Estimated by a model fitted to DFT

formula	symmetry	system	theory	remark	result
m-ZrO2	-	Li on the Zr sublattice and one Hf atom in place of a host Zr atom on neighbouring sites	surrogate HSE06	-	binding energy (positive if they attract) (Hf_Zr(0) + Li_Zr(-3) → Hf_Zr–Li_Zr(-3)) 0.05 eV
HfZrO4	Pc	complex of Lu at a Zr site and a V_Zr vacancy, an ordered alloy	surrogate HSE06	shallow levels aren't counted	transition level below conduction band (+1/0) 4.86 eV